Estimates, from a fitted model

Columns: ML-estimated ε_0; ML-estimated Young modulus [GPa]; ML-estimated high-frequency dielectric constant; ML-estimated bulk modulus [GPa]; ML-estimated mean atomic volume [Å³]
DyNdO7Si2: 11, 152, 3.23, 135, 12.8
Gd2O7Se2: 12, 99, 3.89, 93, 14.1
BaGe3HfO9: 9, 117, 3.01, 100, 15.1
ClNdS: 14, 80, 5.3, 67, 24
Ga5Se12Yb3 (Ia-3d): 13, 57, 7.0, 48.1, 25
Bi2O7SeTi: 60, 87, 5.3, 67, 14.3
Fe2Ge10Hf3O31Sr3: 10, 105, 3.14, 109, 13.8
Ba2K2O12Te3: 13, 108, 3.37, 77, 15.3
Ba2CsO15P5: 7.4, 53, 2.52, 38.7, 15.5
Dy2Ge3N4O3: 12, 177, 4.30, 140, 13.5
AlEu3O15Rh4Sr3: 16, 157, 6.2, 159, 12.5
Nb3NdSe12Sr3 (R-3m): 23, 53, 8.3, 43.7, 26
AgCrLiO4: 9, 46.6, 4.81, 51, 13.1
Pb0.94Ba0.06F2 (Fm-3m): 31, 59, 3.13, 59, 17.8
As5RbS8 (P21/c): 13, 26.6, 6.4, 16.7, 25
Cr2N4S9Zn3: 8, 45.7, 6.1, 33.0, 20